Properties predicted by machine learning for known or invented materials

| formula | symmetry | functional | density [g/cm³] |
|---|---|---|---|
| MnZrSe₅ | I4/mmm | ML-r2SCAN+rVV10 | 5.66 |
| Nb₃₁N₃₂ | Pm3̄m | ML-r²SCAN | 8.21 |
| AgNpBr₆ | C2/m | ML-r2SCAN+rVV10 | 5.42 |
| Zn₂TiZr₆O₁₆ | R3̄ | ML-r²SCAN | 5.79 |
| MnAl₆Si₄O₁₉ | P2₁/m | ML-r2SCAN+U | 3.57 |
| BaSrMnCu₂ | Cmcm | ML-r²SCAN | 4.87 |
| Al2B2C3 | C2 | ML-r²SCAN | 2.60 |
| HfAg₃B | Pm3̄m | ML-r²SCAN | 10.5 |
| Fe2TiCo5B2 | P4/mbm | ML-r²SCAN | 7.80 |
| Dy₃Fe₁₀Co₄B₆ | P6̄2m | ML-r²SCAN | 8.48 |
| HfTh₃O₈ | P4̄3m | ML-r²SCAN | 10.1 |
| K2AgMnCl5 | Cmc21 | ML-r2SCAN+U+rVV10 | 3.06 |
| Ta₆PPt₂Rh₃ | I4̄m2 | ML-r²SCAN | 15.7 |
| SnCdS | C222 | ML-r2SCAN+rVV10 | 5.63 |
| Mo₂N | R3m | ML-r²SCAN | 9.5 |
| ordered La₂Mg₀.₀₆₂₅Hg₀.₉₃₇₅O₄ | I4̄ | ML-r2SCAN+U | 7.37 |